LaCu2TaSe4 in P-42m by ML-r2SCAN+rVV10 => electron density of states mass 1.6 m_e